Within ML-r²SCAN+D4, the (11-20) surface of RbAl<sub>3</sub>SnAs<sub>4</sub> in #156 is found to have a valence band maximum below the vacuum level of 4.47 eV.

The (001) surface of Tl<sub>2</sub>HfO<sub>3</sub> in #4 was studied in ML-r²SCAN+rVV10, where its valence band maximum below the vacuum level equals 5.13 eV.

Within ML-r²SCAN+rVV10, the (100) surface of C<sub>4</sub>H<sub>14</sub>Cl<sub>2</sub>N<sub>2</sub>OV in #15 is found to have a valence band maximum below the vacuum level of 4.36 eV.

The (111) surface of YGaAs<sub>2</sub> in #204 was studied in ML-DFT (r2SCAN), where its valence band maximum below the vacuum level equals 4.49 eV.

Within ML-r²SCAN+rVV10, the (21-30) surface of MnZnCrSBr<sub>3</sub> in #157 is found to have a valence band maximum below the vacuum level of 5.18 eV.

Within ML-r²SCAN+rVV10, the (0001) surface of TiS<sub>2</sub> in #194 is found to have a valence band maximum below the vacuum level of 6.24 eV.

The (111) surface of LaGa<sub>2</sub>P<sub>3</sub> in #38 was studied in ML-r²SCAN+rVV10, where its valence band maximum below the vacuum level equals 4.48 eV.

The (11-22) surface of CaTaAsO<sub>6</sub> in #163 was studied in ML-DFT (r2SCAN), where its valence band maximum below the vacuum level equals 7.19 eV.

Within ML-r²SCAN+rVV10, the (20-1) surface of Pb<sub>2</sub>Zr<sub>3</sub>S<sub>8</sub> in #12 is found to have a valence band maximum below the vacuum level of 5.51 eV.

Within ML-DFT (r2SCAN), the (001) surface of Cs3Na6Be12P11 in P4/mmm is found to have a valence band maximum below the vacuum level of 1.21 eV.

Within ML-r²SCAN+rVV10, the (001) surface of Sr<sub>3</sub>Fe<sub>2</sub>O<sub>6</sub> in #139 is found to have a valence band maximum below the vacuum level of 3.87 eV.

Within ML-r²SCAN+rVV10, the (10-10) surface of Ba9Sr2As14 in P-31c is found to have a valence band maximum below the vacuum level of 2.94 eV.